Machine-learning estimates, not calculations

compound; space group; case; functional; result
CaF2; Fm-3m; Se migration by the interstitial mechanism, fluorite-type, charge +1; ML-predicted r2SCAN; rate-limiting migration barrier 1.28 eV
bixbyite In2O3; -; Bi atom at an interstitial site with charge +5; surrogate r2SCAN; activation energy for migration 1.92 eV
GaAs; F-43m; interstitial C atom with charge -1, zinc-blende; estimated r2SCAN; hopping barrier for long-range diffusion 0.83 eV
rock-salt TiC; -; Au_C–V_C complex; surrogate r2SCAN; activation energy for migration 4.59 eV